Estimated by a model fitted to DFT

Pm-3m HfRu(110) on F-43m YPtSb(110) | estimated r2SCAN+rVV10 (remark: this method failed a lab check: work of separation) | work of separation: 3.47 J m-2
Pnma FeB(210) on Cmcm ZrSi(010) | estimated r2SCAN+rVV10 | work of separation: 3 J m-2
Y2BiO2(001) [I4/mmm] on top of NbRh3(100) [Pm-3m] | estimated r2SCAN+rVV10 | work of separation: 3.46 J m-2
ZnSnP2(110) [I-42d] on top of TlCl(110) [Pm-3m] | estimated r2SCAN+rVV10 | work of separation: 0.6 J m-2
NiSb(10-11) [P6_3/mmc] on top of NdS2(100) [P2_1/c] | estimated r2SCAN+rVV10 (remark: this method failed a lab check: work of separation) | work of separation: 1.4 J m-2
Mo5Si3(100) [I4/mcm] on top of LaSn3(100) [Pm-3m] | estimated r2SCAN+rVV10 | work of separation: 3.02 J m-2
KH(100) [Fm-3m] on top of LiF(100) [Fm-3m] | estimated r2SCAN+rVV10 | work of separation: 0.22 J m-2
PtSn(10-10) [P6_3/mmc] on top of In(101) [I4/mmm] | estimated r2SCAN+rVV10 | work of separation: 1.45 J m-2
ScNiSb(100) [F-43m] on top of NbRuSb(100) [F-43m] | estimated r2SCAN+rVV10 | work of separation: 3.72 J m-2
Pm-3m LuMg(100) on Pa-3 PtAs2(100) | estimated r2SCAN+rVV10 (remark: this method failed a lab check: work of separation) | work of separation: 3.11 J m-2
I4/m Zr5Te4(110) on Pnnm NiSb2(010) | estimated r2SCAN+rVV10 | work of separation: 1 J m-2
CsH(100) [Fm-3m] on top of RbCl(100) [Fm-3m] | estimated r2SCAN+rVV10 | work of separation: 0.32 J m-2
Tb(0001) [P6_3/mmc] on top of ZrO2(111) [Fm-3m] | estimated r2SCAN+rVV10 (remark: this method failed a lab check: work of separation) | work of separation: 1.81 J m-2
Cu(110) [Fm-3m] on top of NbPd3(112) [I4/mmm] | estimated r2SCAN+rVV10 | work of separation: 3.54 J m-2
Fe(111) [Im-3m] on top of CuAu(001) [P4/mmm] | estimated r2SCAN+rVV10 | work of separation: 3.85 J m-2
Pm-3m LiTl(111) on R-3m KNdS2(10-14) | estimated r2SCAN+rVV10 (remark: this method failed a lab check: work of separation) | work of separation: 0.73 J m-2
P63/mcm Zr5Si3(0001) on P63/mmc Tc(0001) | estimated r2SCAN+rVV10 | work of separation: 4.26 J m-2
TiIr3(110) [Pm-3m] on top of SnO(001) [P4/nmm] | estimated r2SCAN+rVV10 (remark: this method failed a lab check: work of separation) | work of separation: 2.12 J m-2
TiIr3(100) [Pm-3m] on top of PtSe2(0001) [P-3m1] | estimated r2SCAN+rVV10 | work of separation: 2.21 J m-2
R-3m Sb(0001) on R-3c PrAlO3(01-12) | estimated r2SCAN+rVV10 (remark: this method failed a lab check: work of separation) | work of separation: 0.61 J m-2
TiTc(111) [Pm-3m] on top of ScGe2(010) [Cmcm] | estimated r2SCAN+rVV10 | work of separation: 4.28 J m-2
Mo3Ge(110) [Pm-3n] on top of SiO2(110) [I-42d] | estimated r2SCAN+rVV10 (remark: this method failed a lab check: work of separation) | work of separation: 2.27 J m-2
LaSb(100) [Fm-3m] on top of HoTl(100) [Pm-3m] | estimated r2SCAN+rVV10 | work of separation: 1.58 J m-2
TaSe3(001) [P2_1/m] on top of BeTe(110) [F-43m] | estimated r2SCAN+rVV10 (remark: this method failed a lab check: work of separation) | work of separation: 0.27 J m-2